Surrogate-model predictions

crystal & symmetry & system & method & result \\
\hline
diamond cubic Si & Fd-3m & nearest-neighbour pair of an interstitial C atom and the Fe_i defect & ML-estimated HSE06 & fixed-charge binding energy (q = 0) 1.5 eV \\
α-Al2O3 & - & nearest-neighbor pair of a vacancy on the oxygen site and barium replacing an aluminum atom & estimated HSE06 & binding energy of the -2 complex 1.55 eV \\
zinc-blende ZnS & - & Ba_Zn substitution next to Br in place of one S atom & surrogate HSE06 & complex binding energy for total charge +1 0.23 eV \\
Hf0.5Zr0.5O2 in hafnia's polar orthorhombic form, with Hf and Zr in alternate (001) planes & - & single Hf vacancy and substitutional Sb on the Hf site side by side & surrogate HSE06 & binding energy of the -3 complex 0.97 eV \\
rutile SnO2 & - & Ga substituting for Sn immediately neighbouring interstitial Cl & estimated HSE06 & defect-pair binding energy for Ga_Sn(0) + Cl_i(+1) → Ga_Sn–Cl_i(+1) 1.17 eV \\
bulk 2H-MoS2 & - & Re on Mo's site next to interstitial Li & estimated HSE06 & binding energy (attraction positive) for Re_Mo(0) + Li_i(+1) → Re_Mo–Li_i(+1) -0.11 eV \\
wurtzite GaN & - & Al_Ga substitution paired with a potassium interstitial & ML-HSE06 & binding energy (positive if they attract) (between neutral defects) 0.05 eV \\
monoclinic HfO2 & - & complex of lanthanum replacing a hafnium atom and lithium in place of one hafnium atom & ML-HSE06 & binding energy (positive if they attract) (La_Hf(-1) + Li_Hf(0) → La_Hf–Li_Hf(-1)) 1.16 eV \\